Estimates, from a fitted model

Each compound, then its ML-estimated thermal conductivity λ [W/m·K]
LiCsBr2: 0.60
Ca0.958Cu0.05Mg0.984Fe0.005Mn0.003C2O6: 6.1
AuSnF5: 1.07
Eu2Rb3Cs2I3Br6: 0.69
TlNaS (Pnma, #62): 0.84
Ni9S8: 16.5
Ge0.9Be0.1Br2: 0.79
Pd3Hf3Sb4: 2.33
MgPr2Se4: 1.31
MgNaH9O6: 1.97
CrAg3Ge4: 10.1
LaGaP2: 3.17
Cs2MgSi3S8: 0.88
YAgS2: 1.17
Yb0.02MgSi0.95Ge0.05N2O0.03: 16.3
CdSnNa2Se4: 0.87